Learned estimates of DFT results for known or invented materials (not simulated directly)

Calculations on AgMg(110) in contact with PbWO4(101) (scheelite type) with ML-r²SCAN+rVV10 (remark: this method failed a lab check) yield a work of separation of 0.69 J/m². With ML-r²SCAN with HSE06 band edges, we obtain for ErPt3/InAlP2(001) (remark: this method failed a lab check; 4f levels left out) an electron barrier of 1.07 eV. Calculations on Be3Fe3Sc4Sr2(10-11) surface (space group P63/mmc) with ML-DFT-r2SCAN yield a work function of 2.79 eV. Calculations on AuIn9Ir2(10-11) surface (space group P6/mmm) with ML-DFT-r2SCAN yield a surface energy of 0.75 J/m².